Machine-learning estimates, not calculations

ML-r2SCAN+rVV10 run on tungsten monoboride (001) deposited on Ni3Sn4(20-1) finished: ideal work of separation (W_sep) = 2.9 J/m²
ML-r2SCAN+rVV10 run on Fm-3m Ag(110) on Cmc21 MoP2(010) finished: ideal work of separation (W_sep) = 1.5 J/m²
ML-r2SCAN+rVV10 run on titanium disilicide (021) [Cmcm] deposited on Zn2PN3(100) (remark: this method failed a lab check: work of separation) finished: ideal work of separation (W_sep) = 1.4 J/m²
ML-r2SCAN+rVV10 run on nickel disilicide (110) deposited on ruthenium monosilicide (110) (remark: this method failed a lab check: work of separation) finished: ideal work of separation (W_sep) = 3.3 J/m²
ML-r2SCAN+rVV10 run on tin dioxide (100) deposited on platinum(II) sulfide (110) finished: ideal work of separation (W_sep) = 1.1 J/m²
ML-r2SCAN+rVV10 run on YPt3(110) deposited on ytterbium disilicide (11-20) finished: ideal work of separation (W_sep) = 3.8 J/m²
ML-r2SCAN+rVV10 run on P6/mmm YCo5(10-10) on Fddd TiGe2(111) finished: ideal work of separation (W_sep) = 3.3 J/m²
ML-r2SCAN+rVV10 run on Pa-3 CuS2(100) on P63/mcm Zr5Si3(10-10) finished: ideal work of separation (W_sep) = 4.2 J/m²